None of the values below was calculated or measured; each is a machine-learned estimate of what the named method would yield. Some random noise has been added.

According to surrogate HSE06, the pairwise binding energy for InGaAs2 containing the Ge_Ga substitutional defect and a single Br atom replacing As as nearest neighbours (remark: all defects neutral) equals 0.4 eV.
Surrogate r2SCAN segregation energy per dopant atom for Ni2B (relaxed from COD 1511265) on Si(111) with the Nb_i defect at the interface (remark: an idealized interface): -1.7 eV.
For the Au(111)/C40-type NbSi2(11-21) interface after the addition of 2.6 atoms/nm² of S (remark: not checked against measurements), surrogate r2SCAN gives the work of separation (relaxed, with the impurity staying on whichever surface gives the lower energy) as 1.1 J/m².
Turning to Y at a site normally held by Ge next to Zr at a site normally held by Si in SiGe, the surrogate HSE06 binding energy (separated minus paired, all defects neutral) amounts to about 3.03 eV.
For a complex of Pd substituting for Si and substitutional Pt on the Si site at nearest-neighbour separation in Si (Fd-3m), the binding energy (separated minus paired, all defects neutral) expected from surrogate HSE06 is about 0.7 eV.
